- C2H7K2NO13V2 (P-1): ML-HSE06 predicted band gap 4.25 eV
- La5AuS4 (C2/m): ML-r2SCAN+rVV10 shear modulus 36.4 GPa